Rough figures, taken from calculations and perturbed at random

approximate HSE06 run on HfZrO4 in Pc, substitutional Sc on the Hf site next to Sc occupying one Hf site, an ordered alloy finished: binding energy (positive if they attract) (Sc_Hf(0) + Sc_Hf(0) → Sc_Hf–Sc_Hf(0)) = 1.04 eV
approximate HSE06 run on ZrSiO4 in I41/amd, extra H atom between lattice sites and P occupying one Si site on neighbouring sites finished: binding energy of the complex formed via P_Si(+1) + H_i(-1) → P_Si–H_i(0) = 0.52 eV
approximate HSE06 run on zinc-blende SiGe in F-43m, complex of substitutional Sb on the Si sublattice and the Si vacancy, an ordered alloy (remark: Sb_Si–v_Si(-1) can rearrange into a lower defect; Sb_Si–v_Si can rearrange into a lower defect) finished: charge-conserving binding energy for Sb_Si(+1) + v_Si(-2) → Sb_Si–v_Si(-1) = 0.64 eV
approximate HSE06 run on wurtzite AlN in P63mc, nearest-neighbor pair of Zr in place of one Al atom and Ge replacing an Al atom finished: charge-conserving binding energy for Ge_Al(-1) + Zr_Al(+1) → Ge_Al–Zr_Al(0) = 1.11 eV
approximate HSE06 run on hexagonal GaN, Mn-on-Ga substitution as a nearest neighbour of substitutional P on the N site finished: binding energy (Fermi level at mid-gap) = 0.82 eV
approximate HSE06 run on zinc-blende InP, O_P substitutional defect with the Mg-on-In substitution as its nearest neighbour finished: binding energy of the 0 complex = 0.86 eV
approximate HSE06 run on diamond cubic Si in Fd-3m, 1NN complex of one Na atom in an interstitial position with a single Al atom replacing Si finished: binding energy of the 0 complex = 0.66 eV
approximate HSE06 run on rock-salt MgO, nearest-neighbor pair of a Li_Mg substitution and fluorine on the oxygen site finished: binding energy for all-neutral constituents = 6.85 eV